Surrogate-model predictions for possibly hypothetical materials (not simulated directly)

ML-DFT (r2SCAN) run on Ca4SiO2 [I4/mmm], (109) surface, from the bulk band edges finished: E_vac − E_VBM = 2.00 eV
ML-r²SCAN+U run on Co₂As₃O₁₀ (101̄) surface [P1̄, no. 2], from the bulk band edges finished: E_vac − E_VBM = 7.59 eV